crystal; functional; remark; n-SBH [eV]
TiAlN₂ (001) [P4/mmm] [rock salt (100)] contact to GaP (100) [F-43m]; ML-r2SCAN+rVV10 with HSE06 band edges; this method failed a lab check; 1.09
YMg (110) [Pm-3m] contact to CaMg₂As₂ (0001) [P-3m1]; ML-r2SCAN+rVV10 with HSE06 band edges; this method failed a lab check; 0.55
Al (110) [Fm-3m] contact to Bi₁₂GeO₂₀ (110) [I23]; ML-r2SCAN+rVV10 with HSE06 band edges; this method failed a lab check; 0.72
Ni₂Si (100) [Pnma] contact to Sr₂GeSe₄ (100) [Ama2]; ML-r2SCAN+rVV10 with HSE06 band edges; this method failed a lab check; 0.74